Estimates, from a fitted model

For each compound: ML-estimated band gap energy [electronvolts]; ML-estimated Young's modulus E [GPa]; ML-estimated atomic volume [Å³/atom]
DyWIO₄ is 2.53 67 18.52
CsCo₂Nb₃O₁₀ is 2.40 103 14.57
LuIn3Cl12 is 4.98 18.6 27.9
In₀.₁₉Ge₀.₈₁S is 1.67 47.2 22.0
LaHg₃As₃ (space group P6₃/mmc, No. 194) is 0.16 67 25.0
La₂Ga₀.₂₈₀₅Al₀.₀₄₉₅SbS₅ is 1.88 64 24.2
Sm₂Tc₂O₇ is 1.33 209 12.42
Na2Pb3C3O9F2 is 4.33 61 13.43
O₆H₅AsN₂S₂ is 5.48 30.2 10.35
Zr₀.₉Te₀.₁Br₃.₁ is 1.78 18.4 32.4
KEu2Nb3O10 is 2.22 159 14.07
Cd0.98Co0.02O is 2.47 124 12.98
CsCu₂TeS₆ is 1.82 37.9 24.4
Lu₀.₅₅Tb₀.₄₅VO₄ is 3.57 141 13.24
Co₂.₈₁Ni₀.₁₉O₄ is 1.40 195 9.38
Ge₀.₁Sn₀.₉O₂ is 3.84 261 11.57
Cs₂PdO₂ (space group Immm, No. 71) is 1.76 58 21.4
Sr₄Ga₅CuS₁₂ is 2.63 65 23.0
Rb₂Fe₅Si₂Sn₃Se₁₆ is 1.17 33.6 26.9
In₂SiAg₂S₆ is 2.41 46.5 22.4
Na2Ti3S4.9Se2.1 is 0.83 52 20.7
Ho₀.₁Ti₀.₉S₃ is 1.00 61 18.91
Cs2AgBr1.97Cl0.03I (space group Pnma) is 3.49 15.2 40.7
Dy₃Si₆N₁₁ is 4.09 268 11.82